{"compound": "titanium iron palladium antimonide (Ti₂FePdSb₂)", "space_group": "I4̄2d", "system": "temp. 300 K", "method": "ML-r2SCAN", "lattice thermal conductivity κL [W/m-K]": 10.3}
{"compound": "VSO₄", "space_group": "P2₁/c", "system": "temp. 300 K", "method": "ML-r²SCAN+U+rVV10", "lattice thermal conductivity κL [W/m-K]": 4.7}